Ba₃RaLu₂Bi₂O₁₂(001) slab [P2₁, #4]
functional: ML-DFT (r2SCAN)
surface energy: 1.1 J/m2

In16CuNi2B8As24 [Amm2]
functional: ML-r2SCAN+D4
formation enthalpy: -0.2 eV/atom